Surrogate-model predictions

Within estimated HSE, the (Sn_In–Ca_In) defect complex in bixbyite indium(III) oxide (Ia3̄) is found to have a binding energy Eb (positive means attraction) for neutral defects of 2.46 eV.
Vacancy-assisted diffusion of substitutional As on Si sites in silicon (Fd3̄m) (diamond-cubic, singly positive) was studied in ML-estimated HSE, where its migration barrier equals 1.23 eV.
Within ML-predicted HSE, the (Ta_Si–Cl_C) defect complex in 4H-silicon carbide is found to have a binding energy Eb (positive means attraction) for p-type limit, EF = Ev of -0.69 eV.
The (Clᵢ–Mg_Sn) defect complex in rutile stannic oxide (P4₂/mnm) was studied in ML-HSE, where its binding energy Eb (positive means attraction) for (Mg_Sn–Clᵢ) (q = +2) formed from Mg_Sn (q = +1) + Clᵢ (q = +1) equals 1.32 eV.
Migration of the H interstitial in titania (I4₁/amd) (anatase, singly negative) was studied in ML-predicted HSE, where its migration barrier equals 0.73 eV.
Migration of the Zr interstitial in gallium(III) nitride (P6₃mc) (wurtzite, doubly positive) was studied in ML-predicted r²SCAN, where its migration barrier equals 1.8 eV.
As migration by the vacancy mechanism in Mo (Im-3m) (bcc, on Mo's site, paired with a vacancy of Mo) was studied in estimated r²SCAN, where its migration barrier equals 1.53 eV.
The (Clᵢ–Cl_O) defect complex in rock-salt magnesia was studied in ML-predicted HSE, where its binding energy Eb (positive means attraction) for neutral defects equals 3.07 eV.
The (Crᵢ–Si_C) defect complex in carbon (Fd3̄m) was studied in ML-estimated HSE, where its binding energy Eb (positive means attraction) for EF = Ev + Eg/2 equals 0.35 eV.
The (Crᵢ–Mn_Al) defect complex in wurtzite aluminum nitride (P6₃mc) was studied in ML-estimated HSE, where its binding energy Eb (positive means attraction) for EF = Ev + Eg/2 equals 1.48 eV.
The (In_Zr–Ba_Zr) defect complex in baddeleyite (zirconium dioxide) was studied in surrogate HSE (remark: shallow levels aren't counted), where its charge-state transition level (−/0) referenced to the VBM equals 0.83 eV.
Within estimated HSE, the (Sc_Hf–La_Zr) defect complex in ordered Hf₀.₅Zr₀.₅O₂ (Pc) (ordered mixed crystal) is found to have a binding energy Eb (positive means attraction) for (La_Zr–Sc_Hf) (q = 0) formed from La_Zr (q = 0) + Sc_Hf (q = 0) of 0.98 eV.